ML-r2SCAN with hybrid band edges predicts that the Mg<sub>0.6</sub>Sc<sub>0.4</sub>O<sub>1.2</sub>–ML MoS<sub>2</sub> interface (remark: a learned potential made the glass; this method failed a lab check) has a conduction band offset (barrier for electrons) of 3.1 eV. ML-r2SCAN with hybrid band edges predicts that amorphous Zr0.9Be0.1O1.9 on monolayer MoS2 (remark: a learned potential made the glass; this method failed a lab check) has a conduction band offset (barrier for electrons) of 1.9 eV. ML-r2SCAN with hybrid band edges gives the Sn<sub>0.7</sub>Si<sub>0.3</sub>O<sub>1.45</sub>N<sub>0.36</sub>–GaN interface (remark: a learned potential made the glass; this method failed a lab check) a conduction band offset (barrier for electrons) of 0.0 eV. ML-r2SCAN with hybrid band edges predicts that the Ta<sub>0.7</sub>La<sub>0.3</sub>O<sub>1.6</sub>N<sub>0.4</sub>–GaN interface (remark: a learned potential made the glass; this method failed a lab check) has a conduction band offset (barrier for electrons) of 1.1 eV. ML-r2SCAN with hybrid band edges gives amorphous In0.6Ca0.4S1.3 on GaN (remark: a learned potential made the glass; this method failed a lab check) a conduction band offset (barrier for electrons) of 0.3 eV. ML-r2SCAN with hybrid band edges gives the Al<sub>0.5</sub>La<sub>0.5</sub>O<sub>1.29</sub>N<sub>0.14</sub>–ML MoS<sub>2</sub> interface (remark: a learned potential made the glass; this method failed a lab check) a conduction band offset (barrier for electrons) of 3.2 eV. ML-r2SCAN with hybrid band edges gives the Y<sub>0.7</sub>Si<sub>0.3</sub>O<sub>1.65</sub>–4H-SiC interface (remark: a learned potential made the glass; this method failed a lab check) a conduction band offset (barrier for electrons) of 1.0 eV. ML-r2SCAN with hybrid band edges predicts that the Ta<sub>0.9</sub>Sm<sub>0.1</sub>O<sub>2.4</sub>–GaN interface (remark: a learned potential made the glass; this method failed a lab check; 4f levels left out) has a conduction band offset (barrier for electrons) of 1.3 eV. ML-r2SCAN with hybrid band edges predicts that amorphous PBO4 on GaN (remark: a learned potential made the glass; this method failed a lab check) has a conduction band offset (barrier for electrons) of 4.8 eV. ML-r2SCAN with hybrid band edges predicts that the B<sub>0.7</sub>Al<sub>0.3</sub>O<sub>1.5</sub>–Ge interface (remark: a learned potential made the glass; this method failed a lab check) has a conduction band offset (barrier for electrons) of 4.5 eV. ML-r2SCAN with hybrid band edges gives the Zr<sub>2</sub>Ga<sub>2</sub>O<sub>7</sub>–Si interface (remark: a learned potential made the glass; this method failed a lab check) a conduction band offset (barrier for electrons) of 0.8 eV. ML-r2SCAN with hybrid band edges gives the P<sub>0.8</sub>Mg<sub>0.2</sub>O<sub>2.2</sub>–4H-SiC interface (remark: a learned potential made the glass; this method failed a lab check) a conduction band offset (barrier for electrons) of 4.4 eV.